Machine-learning estimates for known or invented materials

Calculations on Mn2Se3O8 (space group R-3) with ML-r2SCAN+U yield a hole mass of 11 m_e. Calculations on BaF2(111) covered by Zn(0001) with ML-r2SCAN+rVV10 with HSE06 band edges yield an electron barrier of 3.3 eV. Calculations on TlNiS (space group I4_1/a) with ML-r2SCAN+rVV10 yield a formation energy of -0.3 eV/atom. With ML-r²SCAN, we obtain for a neutral Cu vacancy in Ti13W3Cu16 (space group Cmmm) (Cu-rich) a formation energy of 1.2 eV. With ML-r²SCAN, we obtain for FePd5Au2 (space group I4/mmm) a plasma frequency of 4.6 eV. Calculations on a GaP0.375As0.625/AlAs0.4375P0.5Sb0.0625 heterostructure (substrate: Si(001)) with ML-HSE06 + SOC (remark: this method failed a lab check) yield a hole barrier from the first layer into the second of 0.4 eV. With ML-r²SCAN, we obtain for Li4Sc2O5 (space group Pmmn) a mean linear thermal expansion at 300 K of 15 ppm/K. With ML-r2SCAN+U, we obtain for Mg28MnFe2NiO32 (space group P-1) a shear modulus of 120 GPa.